Estimates from a network trained on simulations for possibly hypothetical materials (not calculations):

[ML-r2SCAN+rVV10] amorphous hafnium yttrium aluminum oxide (Hf0.57Y0.37Al0.06O1.785) (remark: a learned potential made the glass): Young modulus = 135 GPa
[ML-DFT (r2SCAN)] Pd2Ga/Ge(100) stack: specific interfacial energy = 0.67 J/m2
[ML-DFT (r2SCAN)] Ca5Au3/AlGaN2(0001) stack: specific interfacial energy = 0.89 J/m2
[ML-r2SCAN+rVV10] α-In2Se3 monolayer (octahedral In down) contacted by NiSi2(110): work per unit area to rigidly separate the interface = 0.71 J/m2
[ML-DFT (r2SCAN)] HoZnW2O8 [P-1]: total (electronic + ionic) dielectric constant = 20.9
[ML-r2SCAN with HSE06 band edges] HfB2/AlN(0001) stack (remark: this method failed a lab check): electron barrier height = 3.40 eV
[ML-r2SCAN+rVV10] amorphous Hf38C62 at 2.253 g/cm³ (remark: a learned potential made the glass): ΔE_f = -0.41 eV atom⁻¹
[ML-DFT (r2SCAN)] Nb3In/3C-SiC(100) stack: specific interfacial energy = 1.68 J/m2
[ML-r2SCAN+rVV10 with HSE06 band edges] CoAl(110) on top of CaWO4(001): electron barrier height = 1.23 eV
[ML-r2SCAN+rVV10 with HSE06 band edges] phosphorene monolayer contacted by As(01-12) (remark: this method failed a lab check): electron barrier height = 0.61 eV
[ML-r2SCAN+rVV10] TaNb2Rh [P42/mmc], (112) surface: vacuum work function = 4.06 eV
[ML-r2SCAN, quasi-harmonic to first order] tetragonal HfPd2O6 [P4_2/mnm, no. 136]: mean linear thermal expansion coefficient at 300 K from r2SCAN = 3.5 ×10⁻⁶ K⁻¹
[ML-r2SCAN+rVV10 with HSE06 band edges] LaNi2(111) (Fd-3m) on top of GaP(111)B (F-43m) (remark: this method failed a lab check): electron barrier height = 1.20 eV
[ML-DFT (r2SCAN)] interface between crystalline Ti3ZrN4 and a-HfO2, with 4.5 interfacial O atoms per nm² (remark: a learned potential made the glass; this method failed a lab check): eWF = 4.66 eV
[ML-DFT (r2SCAN)] tetragonal AlLiH4 [P4_2/m, no. 84], (100) slab: ionization energy = 6.62 eV
[ML-r2SCAN with hybrid band edges] GaAs covered by a-Hf0.9Si0.1O1.45N0.36 (remark: a learned potential made the glass; this method failed a lab check): electron tunneling barrier = 1.76 eV